These calculated values have been blurred a little, so none is exact

Crystal; Case; Method; Remark; Binding energy (energy cost of separating the pair) for neutral defects [eV]
baddeleyite-type hafnium dioxide; H–Sr complex (H_i–Sr_Hf); approximate HSE; the host may rearrange around Sr_Hf(0); 4.41